At the ML-r2SCAN+U level, Co2GeO4 (space group Pnma) shows a vibrational free energy F_vib at T = 600 K of -44 meV atom⁻¹.
According to ML-r2SCAN, hexagonal ScPd2 (space group P6_3/mmc) has a vibrational free energy F_vib at T = 600 K of -185 meV atom⁻¹.
At the ML-r2SCAN+rVV10 level, orthorhombic BaSr2MnSe4 (space group Cmcm) shows a vibrational free energy F_vib at T = 600 K of -208 meV atom⁻¹.
At the ML-r2SCAN+U level, monoclinic SrCaFe4O7 (space group Cc) shows a vibrational free energy F_vib at T = 600 K of -74 meV atom⁻¹.
According to ML-r2SCAN, triclinic AgPt2(P2O7)2 (space group P-1) has a vibrational free energy F_vib at T = 600 K of -11 meV atom⁻¹.
According to ML-r2SCAN+rVV10, Ge3Mo6S8O3 (space group P4/mmm) has a vibrational free energy F_vib at T = 600 K of -87 meV atom⁻¹.
At the ML-r2SCAN level, monoclinic AgAu2Sc2InO6 (space group C2/m) shows a vibrational free energy F_vib at T = 600 K of -88 meV atom⁻¹.
According to ML-r2SCAN, monoclinic Ca2InIrO6 (space group P2_1/c) has a vibrational free energy F_vib at T = 600 K of -59 meV atom⁻¹.
At the ML-r2SCAN+U level, rhombohedral Ba2LuWO6 (space group R-3m) shows a vibrational free energy F_vib at T = 600 K of -99 meV atom⁻¹.
According to ML-r2SCAN, rhombohedral LiNbO3 (space group R3c) has a vibrational free energy F_vib at T = 600 K of -33 meV atom⁻¹.
According to ML-r2SCAN, orthorhombic V2N (space group Pnma) has a vibrational free energy F_vib at T = 600 K of -29 meV atom⁻¹.
According to ML-r2SCAN+rVV10, orthorhombic La3Y3CN (space group Pca2_1) has a vibrational free energy F_vib at T = 600 K of -173 meV atom⁻¹.